These calculated values have been blurred a little, so none is exact

Task: estimate the approximate HSE06 result for a complex of fluorine substituting for oxygen and a missing oxygen atom in HfO2 (space group Pca21).
Answer: binding energy (positive if they attract) (F_O(+1) + v_O(-1) → F_O–v_O(0)) 0.63 eV

Q: What does approximate HSE06 give for a nearest-neighbor pair of a N_i interstitial and an extra, interstitial H atom in 4H-SiC (remark: N_i can rearrange into a lower defect)?
A: The energy gain upon H_i(+1) + N_i(0) → H_i–N_i(+1) is 2.03 eV.

Q: What does approximate HSE06 give for N at an interstitial site with substitutional Si on the Ga site as its nearest neighbour in wurtzite GaN?
A: The binding energy (attraction positive) for Si_Ga(+1) + N_i(-1) → Si_Ga–N_i(0) is 1.4 eV.

Task: estimate the approximate HSE06 result for F on O's site next to Ga on Al's site in θ-Al2O3.
Answer: binding energy of the pair in charge state -1 1.66 eV

Task: estimate the approximate HSE06 result for the 1NN complex of an empty W lattice site with Nb occupying one W site in 2H-WSe2.
Answer: binding energy (Fermi level at the valence band's top) 0.71 eV

Q: What does approximate HSE06 give for C on Si's site next to a vacancy of Si in zinc-blende SiGe (an ordered alloy) (remark: C_Si–v_Si(-2) can rearrange into a lower defect; C_Si–v_Si can rearrange into a lower defect; C_Si(0) can rearrange into a lower defect)?
A: The binding energy of the pair in charge state -2 is 0.12 eV.

Task: estimate the approximate HSE06 result for a single F interstitial with an interstitial H atom as its nearest neighbour in bixbyite In2O3 (remark: F_i can rearrange into a lower defect).
Answer: equilibrium binding energy at mid-gap 0.7 eV

Task: estimate the approximate HSE06 result for a nearest-neighbor pair of a Zr_Al substitution and Hf on the Al site in wurtzite AlN.
Answer: E_B (neutral) 1.1 eV

Task: estimate the approximate HSE06 result for the B_Mg-Sc_Mg pair in rock-salt MgO.
Answer: neutral binding energy 0.68 eV

Q: What does approximate HSE06 give for Si on Ga's site next to Si on Ga's site in β-Ga2O3?
A: The binding energy (Fermi level at the host's own trapped hole's level) is -0.16 eV.

Q: What does approximate HSE06 give for the Bi-on-Ge substitution in the first coordination shell of the O interstitial in germanium?
A: The neutral-state association energy is -0.37 eV.

Task: estimate the approximate HSE06 result for Zr occupying one Si site in the first coordination shell of the V_O defect in α-quartz SiO2.
Answer: binding energy (positive if they attract) (Fermi level at mid-gap) 0.36 eV

Q: What does approximate HSE06 give for a nearest-neighbor pair of magnesium replacing a hafnium atom and substitutional aluminum on the hafnium sublattice in Hf0.5Zr0.5O2 in hafnia's polar orthorhombic form, with Hf and Zr in alternate (001) planes?
A: The binding energy when E_F lies at the conduction band's bottom is -0.02 eV.

Task: estimate the approximate HSE06 result for a nearest-neighbor pair of a hydrogen interstitial and carbon on the sulfur site in bulk 2H-MoS2.
Answer: fixed-charge binding energy for C_S(-1) + H_i(0) → C_S–H_i(-1) 3.1 eV

Q: What does approximate HSE06 give for the nearest-neighbour configuration of C substituting for O and Y occupying one Zr site in m-ZrO2?
A: The binding energy (positive if they attract) (between neutral defects) is 2.81 eV.

Q: What does approximate HSE06 give for the C_P-Si_In complex in zinc-blende InP (space group F-43m)?
A: The E_B (neutral) is 1.76 eV.

Task: estimate the approximate HSE06 result for substitutional P on the Si site with F on the O sublattice as its nearest neighbour in HfSiO4 (space group I41/amd) (remark: some electrons of F_O–P_Si(-6) may be the host's own; F_O–P_Si(-6) may not be converged; the host may rearrange around F_O–P_Si(-6); the host may rearrange around F_O(-1); some electrons of P_Si(-5) may be the host's own; P_Si(-5) may not be converged).
Answer: energy lowering upon pairing, F_O(-1) + P_Si(-5) → F_O–P_Si(-6) 1.18 eV

Q: What does approximate HSE06 give for the Au_Si-Li_i pair in diamond cubic Si (space group Fd-3m)?
A: The charge-conserving binding energy for Au_Si(0) + Li_i(+1) → Au_Si–Li_i(+1) is 0 eV.

Q: What does approximate HSE06 give for the first-neighbour pair formed by a single Sn atom replacing Zn and Ag substituting for Zn in wurtzite ZnO?
A: The pair binding energy at total charge +2 is 0.24 eV.

Task: estimate the approximate HSE06 result for Ge on Si's site next to O on N's site in β-Si3N4 (remark: the host may rearrange around O_N(-1)).
Answer: energy lowering upon pairing, Ge_Si(0) + O_N(-1) → Ge_Si–O_N(-1) 2.18 eV

Q: What does approximate HSE06 give for the 1NN complex of P occupying one Ge site with one P atom in place of a host Ge atom in quartz-type GeO2 (remark: the host may rearrange around P_Ge–P_Ge(0); the host may rearrange around P_Ge(-1))?
A: The pair binding energy for a Fermi level at the conduction band's bottom is 0.88 eV.